Neural-network predictions.

Calculations on ZrTi2Sb2P (space group I4, #79) with ML-r2SCAN meta-GGA yield a cohesive energy of 4.83 eV/atom. Calculations on TaNb6Mo2 (space group C2/m) with ML-r2SCAN meta-GGA yield a cohesive energy of 6.49 eV/atom. Calculations on ordered AlSb0.125As0.875 (space group F-43m, #216) with ML-r2SCAN+rVV10 yield a cohesive energy of 3.94 eV/atom. With ML-r2SCAN meta-GGA, we obtain for Au4Rh2Zn5 (space group P2/m) a cohesive energy of 3.10 eV/atom.